Be4TiN4 in Pnnm; ML-DFT-r2SCAN; net moment: 0.00 μB/atom
tetragonal Dy5O4F7 in No. 139; ML-r2SCAN+rVV10 (remark: 4f moments left out); net moment: 0.00 μB/atom
hexagonal Mn4CuDyN2 in No. 187; ML-DFT-r2SCAN (remark: 4f moments left out); net moment: 0.00 μB/atom
hexagonal Sc6SiSn3Ir2 in No. 187; ML-DFT-r2SCAN; net moment: 0.00 μB/atom
monoclinic Y6C2TeS3 in No. 12; ML-DFT-r2SCAN; net moment: 0.00 μB/atom
FeScMn2O6 in R3; ML-DFT-r2SCAN; net moment: 0.44 μB/atom
rhombohedral Zn8Ga15MoO32 in No. 166; ML-r2SCANh; net moment: 0.04 μB/atom
orthorhombic Co3Au2B2 in No. 65; ML-DFT-r2SCAN; net moment: 0.00 μB/atom